Estimates, from a fitted model

ML-estimated bulk modulus B [GPa]
Ba7Mg6SnH22 = 38.1
ErFeF5 = 83
Sc6CoO12 = 184
Be12Dy = 117
Ir0.08Pd0.92 = 200
In0.97Al0.03P = 70
Ni15Ge4 (I-43d) = 194
PtP3 = 169
BaP6 = 26.1
NiHO2 = 106
GdLa2BrO4 = 83
Ti0.96Nb0.04C0.994 = 244
Sm2SrAl2S7 (I4/mmm) = 65
Cs0.99Li0.01CaMg2F7 = 58
Cs3Mg2Ta3H18S20 = 13.2
PrH3 (praseodymium(III) hydride) = 75
KCrAsO5 = 54
Y2Te3 = 39.1
Fe(BrO3)2 (P21) = 26.6
Ca2EuH6 = 42.9
Ho0.25Y0.75 = 40.6
KCdI3 = 15.7
Ca6Si5O2 = 67
LuTl = 63